Properties predicted by machine learning for real and hypothetical materials (not calculations)

* SnPt3S8 (Immm), S migration by the vacancy mechanism, path: the easiest: ML-r2SCAN on a learned potential's paths migration barrier 1.70 eV
* BeS (beryllium sulfide) (F-43m), beryllium vacancy diffusion, ion charge: 2, path: the easiest: ML-HSE06 on a learned potential's paths migration barrier 1.66 eV
* Te3SO12 (P21), S migration by the vacancy mechanism, charge: 2, path: the easiest: ML-HSE06 on a learned potential's paths migration barrier 2.40 eV
* Au2HgSiS4 (Pmn21), Au migration by the vacancy mechanism, charge: 1, path: the easiest: ML-HSE06 on a learned potential's paths migration barrier 0.61 eV
* ordered In0.75Al0.25As (P-43m), aluminum hopping between interstitial positions, ion charge: 3, path: the easiest: ML-HSE06 on a learned potential's paths migration barrier 1.31 eV
* Sr3Te2 (R-3m), tellurium hopping between interstitial positions, path: the easiest: ML-r2SCAN on a learned potential's paths migration barrier 0.78 eV
* Pd3Sn2Y2 (R3m), palladium hopping between interstitial positions, path: the easiest: ML-r2SCAN on a learned potential's paths migration barrier 0.72 eV
* C8Hf2InSbZr7 (R3m), indium vacancy diffusion, path: the easiest: ML-r2SCAN on a learned potential's paths migration barrier 1.17 eV
* Ca4N8Pu2SbU (P4/mmm), nitrogen vacancy diffusion, path: the easiest: ML-r2SCAN on a learned potential's paths migration barrier 1.34 eV
* Li8O24SbV7 (R3), lithium vacancy diffusion, ion charge: 1, path: the easiest: ML-r2SCAN on a learned potential's paths migration barrier 0.94 eV
* AlHSe (P4_2/mmc), hydrogen vacancy diffusion, ion charge: 2, path: the easiest: ML-r2SCAN+rVV10 on a learned potential's paths migration barrier 0.83 eV
* Ba4C4I2MgN8 (P2_1/c), iodine vacancy diffusion, ion charge: -1, path: the easiest: ML-HSE06 on a learned potential's paths migration barrier 1.37 eV
* AuC8V15 (Cm), carbon hopping between interstitial positions, path: the easiest: ML-r2SCAN on a learned potential's paths migration barrier 1.52 eV
* CsAs4O6Br (P6/mmm), Br migration by the interstitial mechanism, charge: 3, path: the easiest: ML-HSE06 on a learned potential's paths migration barrier 0.41 eV
* CaV2O6 (calcium metavanadate) (Cmce), calcium hopping between interstitial positions, ion charge: 2, path: the easiest: ML-HSE06 on a learned potential's paths migration barrier 0.80 eV
* B2F10HSm (P2_1/m), hydrogen hopping between interstitial positions, ion charge: 1, path: the easiest: ML-r2SCAN on a learned potential's paths migration barrier 0.25 eV